## Nb7V7NiC8Se14 [P-31m], (10-10) surface
an ML model of the study of adsorption in HSE06 (starting from r2SCAN's structures) results
HSE06-calculated hydrogen adsorption energy ΔE_H: -0.74 eV

## Sm5Ni2Si [P3], (01-12) surface
ML-RPBE results
RPBE adsorption energy of N: -1.83 eV

## Ta5Se4 [I4/m], (110) surface
ML-RPBE results
OH adsorption energy (RPBE): -0.79 eV

## Chevrel-phase NaMo₆Se₈ (0001)
ML-RPBE results
RPBE adsorption energy of O: 1.01 eV